{"formula": "Au2CdP8", "sg": "P2_1/c, #14", "case": "Au–Cd antisite pair, charge: 0", "xc": "ML-r2SCAN+rVV10", "defect formation energy E_form of a closely spaced antisite pair [eV]": 0.75}
{"formula": "Sc4FeGa3", "sg": "P4/mmm, #123", "xc": "ML-r2SCAN", "shear modulus [GPa]": 43.1}
{"formula": "AgSnGe3Pd11", "sg": "P2_1/c, #14", "xc": "ML-r2SCAN", "bulk modulus K [GPa]": 154}
{"formula": "In(101) on GeO2(110) (rutile structure)", "xc": "ML-r2SCAN+rVV10 with HSE06 band edges", "n-type Schottky barrier height [eV]": 0.42}
{"formula": "CaMo2Ge2C", "sg": "P4/mmm", "case": "(103) surface", "xc": "ML-r2SCAN+rVV10", "surface energy [J m-2]": 1.68}
{"formula": "FrSiON", "sg": "Cmce, #64", "xc": "ML-HSE06", "clamped-ion dielectric permittivity ε(∞)": 3.29}
{"formula": "BaMg5Bi2", "sg": "P4/nmm, #129", "xc": "ML-r2SCAN", "estimated bandgap energy [eV]": 0.00}
{"formula": "Lu15Sn9IrO5", "sg": "P63/mcm", "xc": "ML-r2SCAN", "plasma frequency [eV]": 1.96}
{"formula": "Mg3NiGa3", "sg": "C2/m, #12", "case": "(31-1)-oriented surface", "xc": "an ML model of the study of adsorption in HSE06+D4 (starting from r2SCAN's structures)", "adsorption energy E_ads of CO calculated using HSE06 with the D4 dispersion correction [eV]": -1.53}
{"formula": "Mg5Ga3Ge2Ir5", "sg": "P1, #1", "xc": "ML-r2SCAN", "formation energy [eV per atom]": -0.48}
{"formula": "niobium-germanium/AlGaN2 (000-1)", "xc": "ML-r2SCAN with HSE06 band edges", "remark": "this method failed a lab check", "n-type Schottky barrier height [eV]": 1.80}
{"formula": "Ti2Ga3/In2AsP (110)", "xc": "ML-r2SCAN", "interface energy [J m-2]": 0.70}